| Crystal | Method | Gibbs energy of GB segregation [eV] |
|---|---|---|
| Sr impurity in Ag at T = 700 K | ML-DFT-r2SCAN | -0.87 |